These calculated values have been blurred a little, so none is exact.

The grain boundary segregation free energy that approximate r²SCAN assigns to P in the Ni matrix (T = 450 K) is -0.8 eV.
For the segregation energy E_seg from the GaN interior of Ge in place of Al or Ga at the interface of Al0.25Ga0.75N on GaN(0001) (2.85×10¹⁴ per cm²), approximate HSE yields about 0.02 eV.
Approximate r2SCAN+rVV10 | tetragonal PdS(110)/cubic Si(110) | work of separation (WoS) | 1.6 J m-2
Within approximate HSE, the trap level E_t − E_v (-3/-2) for Va_O-H_i in zircon-type ZrSiO4 comes to about 6.10 eV.
According to approximate r²SCAN, the energy change on moving the impurity from bulk silicon to the interface for Zn in place of Ge or Si at the interface of Si0.5Ge0.5 on Si(001) (1.69×10¹⁴ per cm²) (remark: the alloy is an ordered stand-in) equals about -0.4 eV.
